Neural-network predictions for possibly hypothetical materials:

monolayer GaTe on Sn(101) was studied in ML-r²SCAN+rVV10 with HSE06 band edges (remark: this method failed a lab check), where its n-SBH equals 0.62 eV.
Within ML-r2SCAN meta-GGA, Na2Ta2H7 (Cmce, #64) is found to have an estimated electronic band gap of 0.00 eV.
the β-(Al0.625Ga0.375)2O3/β-Al0.25In0.25Ga1.5O3 heterojunction, pseudomorphic on β-Al0.25In0.25Ga1.5O3(010) was studied in an ML model of a dielectric-dependent hybrid + SOC (remark: this method failed a lab check), where its barrier height for holes going from β-Al1.25Ga0.75O3 to β-Al0.25In0.25Ga1.5O3 equals -0.07 eV.
Within ML-r²SCANh, Cd3Pb2O7 (Cmc2_1, #36) is found to have a static relative permittivity of 19.6.